| crystal | space group | case | functional | remark | formation energy at the VBM for charge state +1 [eV] |
|---|---|---|---|---|---|
| ScHgSe$_{2}$ (scandium mercury selenide) | Cm, no. 8 | Co incorporated on the Sc sublattice (Co$_{Sc}$), at the defect's most favorable μ limit | ML-r2SCAN+rVV10 with HSE06 band edges | further charges may be stable | 1.10 |
| MgCd$_{3}$O$_{4}$ (magnesium cadmium oxide) | P$\bar{4}$3m, no. 215 | Na incorporated on the Cd sublattice (Na$_{Cd}$), at the defect's most favorable μ limit | ML-r2SCAN with HSE06 band edges | further charges may be stable | 1.62 |
| SnHgAg2Te3S | Cm | hydrogen in an interstitial position (H_i), under the most favorable growth conditions for the defect | ML-r2SCAN+rVV10 with HSE06 band edges | further charges may be stable | 0.90 |
| Li$_{3}$RhH$_{4}$ (lithium rhodium hydride) | Cmcm, no. 63 | S incorporated on the Li sublattice (S$_{Li}$), at the defect's most favorable μ limit | ML-r2SCAN+rVV10 with HSE06 band edges | further charges may be stable | 1.99 |
| KTl2NbSe4 | Ama2 | interstitial Se, in the growth that favours it most | ML-r2SCAN+rVV10 with HSE06 band edges | further charges may be stable | 0.54 |
| YOF | P4/nmm | interstitial H, in the growth that favours it most | ML-r2SCAN with HSE06 band edges | further charges may be stable | -1.40 |
| Cu$_{2}$MgSiSe$_{3}$S | Cm, no. 8 | Nb incorporated on the Si sublattice (Nb$_{Si}$), at the defect's most favorable μ limit | ML-r2SCAN with HSE06 band edges | further charges may be stable | 0.92 |
| Ag$_{2}$BeGeS$_{4}$ | I$\bar{4}$, no. 82 | Sb incorporated on the Ge sublattice (Sb$_{Ge}$), at the defect's most favorable μ limit | ML-r2SCAN with HSE06 band edges | further charges may be stable | -0.20 |
| Ag$_{2}$CdSiTe$_{4}$ | I$\bar{4}$2m, no. 121 | Sm incorporated on the Cd sublattice (Sm$_{Cd}$), at the defect's most favorable μ limit | ML-r2SCAN+rVV10 with HSE06 band edges | further charges may be stable | 1.01 |
| BeSnAsP | I2$_{1}$2$_{1}$2$_{1}$, no. 24 | H interstitial (H$_{i}$), at the defect's most favorable μ limit | ML-r2SCAN with HSE06 band edges | further charges may be stable | 1.12 |
| InGaP$_{2}$ (indium gallium phosphide) | R3m, no. 160 | C incorporated on the P sublattice (C$_{P}$), at the defect's most favorable μ limit | ML-r2SCAN with HSE06 band edges | further charges may be stable | 3.19 |
| AgBeInS3 | Cm | In on Be's site, in the growth that favours it most | ML-r2SCAN+rVV10 with HSE06 band edges | further charges may be stable | -0.71 |